Every entry in this file is a machine-learned estimate of what the listed functional would return, not a calculated or measured result. Some random noise has been added.

The pair dissociation energy (energy needed to split the neutral pair into isolated neutral defects) obtained with ML-estimated HSE06 for the C_O substitutional defect as a nearest neighbour of one S atom in an interstitial position in α-quartz SiO2 is about 3.72 eV.
Note that the ML-estimated HSE06 neutral-pair binding energy for ZnS (F-43m) with the Co interstitial sitting right next to an extra Cl atom between lattice sites is 3.09 eV.
Modelling Nb on the Ti sublattice with one Ti atom in an interstitial position as its nearest neighbour in rutile TiO2 with ML-estimated HSE06, one finds that the complex binding energy (sum of the two neutral formation energies minus that of the neutral pair) is about -0.7 eV.
Checked the ML-estimated HSE06 binding energy (cost of moving the two defects far apart, all species neutral) for a single Ti vacancy directly beside an interstitial C atom in anatase TiO2 and got about 6.1 eV.
We consider the 1NN complex of the S_As substitutional defect with the Bi_As substitutional defect in BAs (F-43m), for which the ML-estimated HSE06 pair binding energy (energy of the isolated neutral defects minus that of the neutral pair) is 0.6 eV.
With the ML-estimated HSE06 functional, the pairing energy (isolated neutral defects minus neutral pair, positive if bound) for a defect pair in CeO2 (Fm-3m) with an extra vanadium atom between lattice sites next to a vacancy on the O sublattice works out to about 1.69 eV.
